Estimated by a model fitted to DFT

ML-predicted HSE06 gives Ti in place of one Si atom beside Re at a Si site in β-Si3N4 (P63/m) a complex binding energy for total charge -3 of -0.31 eV.
ML-predicted HSE06 gives the first-neighbour pair formed by the Pd-on-Ge substitution and the Ga-on-Ge substitution in diamond-cubic Ge a pair binding energy (Ga_Ge(-1) + Pd_Ge(0) → Ga_Ge–Pd_Ge(-1)) of 0.26 eV.
ML-r2SCAN predicts that W migration by the interstitial mechanism in Y2O3 (Ia-3) (bixbyite, charge 0) has a migration barrier of 1.85 eV.
ML-HSE06 predicts that Bi on C's site next to Ge on Si's site in 3C-SiC has a neutral complex dissociation energy of -0.07 eV.
surrogate HSE06 gives a complex of a single Ga vacancy and C at a site normally held by O at nearest-neighbour separation in β-Ga2O3 a binding energy evaluated at mid-gap of 6.86 eV.
ML-HSE06 gives Na on Mo's site next to Se on S's site in 2H-MoS2 a binding energy (positive if they attract) (Fermi level at the conduction band's bottom) of -0.06 eV.
surrogate r2SCAN predicts that the Al interstitial, q = -1 in CaF2 (Fm-3m) (fluorite-type) has a migration energy of 0.91 eV.
ML-predicted r2SCAN gives Be migration by the interstitial mechanism in C (Fd-3m) (diamond-cubic, charge 0) a migration barrier of 1.76 eV.
ML-estimated r2SCAN gives C(i) [+2] in MgO (Fm-3m) (rock-salt) a migration enthalpy of 2.22 eV.
ML-estimated HSE06 predicts that the N_O substitutional defect adjacent to the Si-on-O substitution in monoclinic HfO2 (remark: shallow levels aren't counted) has a ε(+1/-1) − E_V of 3.52 eV.
ML-estimated HSE06 predicts that the Nb_Al-K_i pair in wurtzite AlN (remark: shallow levels aren't counted) has a ε(+1/0) above the valence band maximum of 4.57 eV.
ML-estimated HSE06 predicts that Al on O's site next to F on O's site in theta-Al2O3 (C2/m) has a complex binding energy for total charge -2 of 1.21 eV.
ML-estimated HSE06 predicts that the Na_Zr-Be_i pair in monoclinic ZrO2 has a binding energy (positive if they attract) (Na_Zr(-1) + Be_i(+2) → Na_Zr–Be_i(+1)) of 1.01 eV.
estimated HSE06 gives a complex of the Y_Sn substitutional defect and the Al_Sn substitutional defect at nearest-neighbour separation in rutile SnO2 (P42/mnm) an energy released by the reaction Al_Sn(-1) + Y_Sn(-1) → Al_Sn–Y_Sn(-2) of -0.27 eV.
surrogate r2SCAN gives vacancy-mediated P_Ti (V_Ti partner) in Ti (P63/mmc) (hcp) a rate-limiting migration barrier of 1.24 eV.
ML-HSE06 predicts that the Pt_Si substitutional defect and one Cu atom in an interstitial position side by side in silicon has an association energy for Pt_Si(-1) + Cu_i(0) → Pt_Si–Cu_i(-1) of 1.05 eV.
ML-predicted HSE predicts that vanadium in an interstitial position adjacent to an Al-on-Cu substitution in cubic copper(I) oxide (Pn-3m) (remark: shallow levels aren't counted) has a (2+/1+) charge transition level above the VBM of 0.71 eV.
ML-HSE06 gives Sr replacing a Si atom next to a Na atom at an interstitial site in α-quartz SiO2 a binding energy for Sr_Si(-1) + Na_i(+1) → Sr_Si–Na_i(0) of 1.89 eV.
estimated HSE06 gives the C_Se-Zr_W pair in 2H-WSe2 a Fermi-level-dependent binding energy at the valence band's top of 0.5 eV.
ML-predicted HSE06 gives N on Ga's site next to interstitial Na in wurtzite GaN a complex binding energy for total charge +3 of -0.49 eV.
estimated HSE06 gives the Ga_Zr-Si_Hf pair in HfZrO4 (Pc) (an ordered alloy) (remark: shallow levels aren't counted) a 0/-1 charge-state transition energy above the VBM of 1.14 eV.
estimated r2SCAN predicts that Co_int in the 0 charge state in ZnTe (F-43m) (zinc-blende) has a kinetic barrier to long-range diffusion of 0.34 eV.
ML-estimated HSE06 predicts that Mg substituting for Si adjacent to substitutional Sc on the Hf site in hafnon, HfSiO4 (remark: shallow levels aren't counted) has a thermodynamic +1/0 level above the valence band of 0.51 eV.
ML-HSE06 predicts that a complex of a Te atom occupying an As site and an extra, interstitial C atom in CuAu-type InGaAs2 (an ordered alloy) has a binding energy (positive if they attract) (between neutral defects) of 0.21 eV.
surrogate HSE06 predicts that the nearest-neighbour configuration of a single F interstitial and a single Ga vacancy in zinc-blende GaSb has a binding energy of the neutral pair of 1.21 eV.
ML-predicted r2SCAN predicts that interstitially diffusing Pd in the 0 charge state in LaAlO3 (rhombohedral) has a rate-limiting migration barrier of 1.12 eV.
ML-estimated r2SCAN gives interstitial Zr in the +4 charge state in Si2N2O (Cmc21) (orthorhombic) a migration barrier of 1.51 eV.
ML-predicted r2SCAN predicts that migration of interstitial Mn in Sc2O3 (Ia-3) (bixbyite, charge +3) has an activation energy for migration of 1.7 eV.
surrogate r2SCAN predicts that Bi_Ta–V_Ta pair in TaC (Fm-3m) (rock-salt) has a migration enthalpy of 5.02 eV.
surrogate HSE06 gives a complex of Cu occupying one Zn site and N occupying one Se site at nearest-neighbour separation in zinc-blende ZnSe (remark: shallow levels aren't counted) a ε(0/-1) referenced to the valence band edge of 0.52 eV.
estimated HSE06 predicts that an extra Cu atom between lattice sites next to a vacancy left by a missing Ge atom in rutile GeO2 has a charge-neutral pair binding energy of 6.45 eV.
surrogate HSE06 predicts that scandium substituting for zinc paired with tin in place of one zinc atom in B4 ZnO has a defect-pair binding energy for Sc_Zn(+1) + Sn_Zn(+2) → Sc_Zn–Sn_Zn(+3) of -0.84 eV.